SrBaYGaO5 (Cm) by ML-HSEsol -> predicted electronic band gap 4.93 eV
NiIn₂Te₄ (I4̄2m) by ML-HSE06 hybrid DFT -> predicted electronic band gap 1.22 eV
Li₃MgPdO₆ (C2) by ML-HSE06 hybrid DFT -> predicted electronic band gap 0.77 eV
Y₂Nb₇Bi₇O₃₁ (C2/m) by ML-GW (G0W0 from r2SCAN) -> predicted electronic band gap 3.84 eV
Na₄SnTeS₃ (Aea2) by ML-HSEsol -> predicted electronic band gap 2.73 eV
TaNbVTe₄H₂ (P3m1) by ML-HSE06 hybrid DFT -> predicted electronic band gap 0.36 eV
Ba₉As₂Se₆ (Cmcm) by ML-G0W0 with spin-orbit coupling -> predicted electronic band gap 1.64 eV
YCrWS (P1̄) by ML-HSE06 hybrid DFT -> predicted electronic band gap 0.00 eV
KGd(CO₃)₂ (C2/c) by ML-HSE06 hybrid DFT -> predicted electronic band gap 6.23 eV
LaIn₂Ga₃GeIr (P4/m) by ML-HSE06 hybrid DFT -> predicted electronic band gap 0.00 eV
GdTiTaO₆ (Pnc2) by ML-HSE06 hybrid DFT -> predicted electronic band gap 4.98 eV
Ba₂HfSe₄ (Pbam) by ML-HSE06 hybrid DFT -> predicted electronic band gap 1.72 eV
C₃PS₃ (Pnma) by ML-HSE06 hybrid DFT -> predicted electronic band gap 2.07 eV
BaCa2As2 (P-3m1) by ML-DD-RSH-CAM with spin-orbit coupling -> predicted electronic band gap 2.32 eV
AgCdInSe₃ (P1̄) by ML-HSE06 hybrid DFT -> predicted electronic band gap 0.90 eV
Y₂CoCl₈ (C2/m) by ML-HSE06 hybrid DFT -> predicted electronic band gap 4.08 eV
Nd₃Sb₅O₁₂ (I4̄3m) by ML-HSE06 hybrid DFT (remark: 4f levels left out) -> predicted electronic band gap 4.27 eV
KNa₂OsCl₆ (P1̄) by ML-HSE06 hybrid DFT -> predicted electronic band gap 1.83 eV
CdGa2Te4 (I-4) by ML-GW (G0W0 from r2SCAN) -> predicted electronic band gap 2.16 eV
Na₄Np₃PuS₈ (R3̄m) by ML-HSE06 hybrid DFT -> predicted electronic band gap 1.28 eV
Ge₆Bi₅ (R3̄c) by ML-HSE06 hybrid DFT -> predicted electronic band gap 0.00 eV
Bi₄Sb₄O₁₁S (P1̄) by ML-DD-RSH-CAM with spin-orbit coupling -> predicted electronic band gap 2.80 eV
In₂BiAlSe₆ (C2/c) by ML-HSE06 hybrid DFT -> predicted electronic band gap 1.88 eV
Na₆Nd₂Br₃Cl₉ (Cc) by ML-HSE06 hybrid DFT (remark: 4f levels left out) -> predicted electronic band gap 5.79 eV